A fitted model's guesses for known or invented materials (not first-principles results)

Formula; Symmetry; Method; E_form [eV atom⁻¹]
Al₂Cl₆CsF; Pa3̄; ML-r2SCAN; -2.2